These calculated values have been blurred a little, so none is exact

| Formula | Space group | Case | Theory | Binding energy of the complex for (In(Hf)-Sc(Hf)) (q = -2) formed from In(Hf) (q = -1) + Sc(Hf) (q = -1) (energy cost of separating the pair) [eV] |
|---|---|---|---|---|
| monoclinic HfO2 | P21/c | In on Hf's site next to Sc on Hf's site | approximate HSE06 | -0.22 |